These calculated values have been blurred a little, so none is exact

compound  symmetry  case  method  remark  result
4H-silicon carbide  -  Si monovacancy paired with vanadium on the Si site  approximate HSE06 hybrid DFT  vanadium_Si–v_Si can rearrange into a lower defect  E_c − ε(2-/3-) 0.73 eV
monoclinic HfO2  P21/c  N atom occupying an O site paired with Sr in place of one Hf atom  approximate HSE06  N_O–Sr_Hf(0) has rearranged away from the named sites; the host may rearrange around N_O–Sr_Hf(0); the host may rearrange around Sr_Hf(0)  E_B (neutral) 2.94 eV
corundum (Al2O3)  -  C on Al's site next to Ga on Al's site  approximate HSE06  -  binding energy of the neutral pair -0.16 eV